Learned estimates of DFT results for known or invented materials (not calculations)

ML-r2SCAN meta-GGA predicts that tetragonal Ag<sub>12</sub>GaAl<sub>3</sub> (space group P4/mmm, tetragonal) has a plasma frequency of 7.79 eV. ML-r²SCAN with hybrid band edges predicts that the B<sub>0.7</sub>Al<sub>0.3</sub>O<sub>1.5</sub>/GaAs interface (remark: a learned potential made the glass; this method failed a lab check) has an electron barrier of 3.85 eV. ML-r2SCAN meta-GGA gives ZrTePd10Au4 (space group Cmmm) an energy of formation of -0.31 eV per atom. an ML model of a dielectric-dependent hybrid + spin-orbit coupling predicts that the junction between CaSnO<sub>3</sub> and LaAl<sub>x</sub>Y<sub>1−x</sub>O<sub>3</sub> (x = 0.75), strained to SrTiO<sub>3</sub> (001) (remark: this method failed a lab check) has an electron barrier from the first layer into the second of 1.93 eV. ML-r2SCAN meta-GGA predicts that trigonal Ca<sub>2</sub>Y<sub>2</sub>TeSe<sub>3</sub> (space group P-3m1, trigonal) (remark: without LO-TO splitting) has a top optical phonon of 235 cm⁻¹. ML-r2SCAN meta-GGA predicts that an Ag<sub>3</sub>Sn/CdZnTe<sub>2</sub> (001) stack has an interface energy of 0.52 J/m². ML-DD-RSH-CAM predicts that a silver vacancy (V<sub>Ag</sub>) in monoclinic AgAlSi<sub>2</sub>O<sub>6</sub> (space group C2/c, monoclinic) (remark: further charges may be stable) has a transition level above valence band (+1/0) of 0.77 eV. ML-r2SCAN meta-GGA predicts that orthorhombic Be<sub>3</sub>Co<sub>2</sub>Si<sub>3</sub> (space group Cmcm, orthorhombic) has a bulk modulus of 164 GPa. ML-r2SCAN meta-GGA predicts that cubic Cs<sub>2</sub>RbAlF<sub>6</sub> (space group Fm-3m, cubic) has a mean electron mass of 0.44 electron masses. ML-r²SCAN with HSE06 band edges predicts that F on O's site in Ge(SeO3)2 (space group Pa-3) (remark: further charges may be stable) has a transition level above valence band (+1/0) of 2.72 eV. ML-r²SCAN+rVV10 predicts that the SnO<sub>2</sub> (100)/Rh (111) interface (remark: this method failed a lab check) has a work of separation of 1.75 J/m². ML-r²SCAN+rVV10 gives BiInO3 (space group P21) a hole mass of 3.2 m_e.